ML-r2SCAN meta-GGA predicts that Au2WVScLa [P63/mmc] has a DOS at E_F of 0.76 per eV per atom.